## Be2Ti5N8 [Cc]
ML-r2SCAN, without spin-orbit coupling, over all directions results
electron effective mass: 0.85 m_e

## BaMn3O6 [P21/c], neutral O vacancy, O-rich
ML-DFT (r2SCAN) results
formation enthalpy: 2.89 eV

## Ga16As15Br [P3m1], (11-20) surface
ML-DFT (r2SCAN) results
valence band maximum below the vacuum level: 5.15 eV

## Ti3CuGeSe7 [P6_3]
ML-DD-r2SCANH with spin-orbit coupling results
predicted energy gap: 0.69 eV

## La3Ir2Co2Si4 [Immm]
ML-DFT (r2SCAN) results
elastic shear modulus: 68 GPa

## GaAs/InxGa1−xAs (x = 0.5) heterostructure grown on GaAs(001)
ML-HSE06 with spin–orbit coupling results
remark: this method failed a lab check
band offset VBM(GaAs) − VBM(In0.5Ga0.5As): -0.18 eV

## amorphous Si57Nb43 oxynitride with 82% N
ML-r2SCAN+rVV10 results
remark: a learned potential made the glass
formation energy E_f: -1.39 eV/atom

## crystalline Ti3HfC4 on amorphous Al2O3
ML-DFT (r2SCAN) results
remark: a learned potential made the glass; this method failed a lab check
eWF: 4.71 eV

## MgCd7Ga6O17 [C2/m], Cd vacancy, in the growth that favours it most
ML-r2SCAN with HSE06 band edges results
remark: further charges may be stable
formation energy for E_F in the middle of the band gap: 3.67 eV

## Gd4Hf3O12 [P-1], hafnium self-interstitial
ML-r2SCAN with HSE06 band edges results
remark: further charges may be stable
acceptor ionization energy (0/-): 5.35 eV

## SiB4CP4 [Cm]
ML-DFT (r2SCAN) results
electronic part of the relative permittivity (ε_el): 9.2

## Fr2BiH20N8F15 [P2_1/c]
ML-r2SCAN+rVV10 results
hole effective mass: 13.7 m_e